Machine-learning estimates, not calculations

* monoclinic hafnium oxide, interstitial hydrogen adjacent to molybdenum replacing hafnium: ML-HSE06 hybrid DFT binding energy of the complex (positive if bound) for (Mo_Hf–Hᵢ)× from Mo_Hf′ + Hᵢ• 0.73 eV
* Si (silicon), interstitial manganese adjacent to interstitial hydrogen: ML-estimated HSE06 hybrid DFT (remark: shallow levels aren't counted) (+/0) CTL above the VBM 0.67 eV
* 4H-silicon carbide [P6₃mc, No. 186], nickel replacing carbon adjacent to gallium replacing carbon: surrogate HSE06 hybrid DFT binding energy of the complex (positive if bound) for (Ga_C–Ni_C)′ from Ga_C′ + Ni_C× 0.5 eV
* wurtzite GaN [P63mc], Sc on Ga's site next to interstitial Ni: ML-predicted HSE06 hybrid DFT binding energy of the complex (positive if bound) for (Sc_Ga–Niᵢ)• from Sc_Ga× + Niᵢ• 0.25 eV